ML estimates for known or invented materials (not calculations).

We ran ML-r²SCAN on SrAu2F8 (P4/mcc) (at 300 K) and found that its four phonon percent of heat carrying phonons scattering is 20.4.
When Ca3BiRhO6 (R-3c) (at 300 kelvin) is calculated with ML-r2SCAN+U, the four phonon percent of heat carrying phonons scattering is 10.2.
When La4Mn3Te6Mo3S6 (R3m) (at 300 kelvin) is calculated with ML-r²SCAN, the four phonon percent of heat carrying phonons scattering is 6.9.
When NaP4N7 (Pnma) (at 300 kelvin) is calculated with ML-r²SCAN, the four phonon percent of heat carrying phonons scattering is 8.5.
We ran ML-r2SCAN+rVV10 on Y2TeS2 (I-4) (at 300 kelvin) and found that its four phonon percent of heat carrying phonons scattering is 11.5.
We ran ML-r²SCAN on clinopyroxene NaFeGe2O6 (at 300 kelvin) and found that its four phonon percent of heat carrying phonons scattering is 14.2.
When CoBO3 (Pnma) (at 300 kelvin) is calculated with ML-r²SCAN, the four phonon percent of heat carrying phonons scattering is 2.70.
We ran ML-r2SCAN+rVV10 on CsAl2HgSe3S3 (P-1) (at 300 kelvin) and found that its four phonon percent of heat carrying phonons scattering is 19.8.
When Bi9IrO17 (Fmmm) (at 300 K) is calculated with ML-r²SCAN, the four phonon percent of heat carrying phonons scattering is 13.5.
We ran ML-r2SCAN+U on NiPoTeO6 (Imm2) (at 300 kelvin) and found that its four phonon percent of heat carrying phonons scattering is 6.8.
We ran ML-r2SCAN+U on Mg3Sb4O6F6 (R3) (at 300 K) and found that its four phonon percent of heat carrying phonons scattering is 9.6.
We ran ML-r2SCAN+rVV10 on BeSe (Cmmm) (at 300 K) and found that its four phonon percent of heat carrying phonons scattering is 8.5.
We ran ML-r²SCAN on CuNbS3 (Pnma) (at 300 kelvin) and found that its four phonon percent of heat carrying phonons scattering is 5.73.
When fergusonite terbium niobate (at 300 kelvin) is calculated with ML-r²SCAN, the four phonon percent of heat carrying phonons scattering is 6.6.
We ran ML-r²SCAN on KSr3NbO6 (P3m1) (at 300 kelvin) and found that its four phonon percent of heat carrying phonons scattering is 7.7.
We ran ML-r2SCAN+rVV10 on Sr3Mg4Te7 (R-3m) (at 300 K) and found that its four phonon percent of heat carrying phonons scattering is 12.9.
We ran ML-r²SCAN on CdGa2Se2S2 (C2) (at 300 kelvin) and found that its four phonon percent of heat carrying phonons scattering is 9.7.
We ran ML-r²SCAN on CaGa2TeO6 (C2/c) (at 300 K) and found that its four phonon percent of heat carrying phonons scattering is 5.71.
When Y2SiO5 (Pnma) (at 300 K) is calculated with ML-r²SCAN, the four phonon percent of heat carrying phonons scattering is 3.10.
When potassium iron(II) fluoride (KFeF3) (Pm-3m) (at 300 kelvin) is calculated with ML-r2SCAN+U, the four phonon percent of heat carrying phonons scattering is 28.0.
When ordered AlSb0.5P0.5 (P-4m2) (at 300 kelvin) is calculated with ML-r2SCAN+rVV10, the four phonon percent of heat carrying phonons scattering is 11.2.
We ran ML-r²SCAN on aluminum dichloride (AlCl2) (C2/m) (at 300 kelvin) and found that its four phonon percent of heat carrying phonons scattering is 20.9.
We ran ML-r²SCAN on CaSbF7 (P-1) (at 300 kelvin) and found that its four phonon percent of heat carrying phonons scattering is 26.2.
When SrEuLu2Sc2O8 (P6_3/mcm) (at 300 kelvin) is calculated with ML-r²SCAN, the four phonon percent of heat carrying phonons scattering is 10.0.